Calculated results with some random noise added

approximate HSE06 gives Nb on Hf's site next to Si on Hf's site in monoclinic HfO2 a binding energy for Nb_Hf(-1) + Si_Hf(-1) → Nb_Hf–Si_Hf(-2) of 0.2 eV.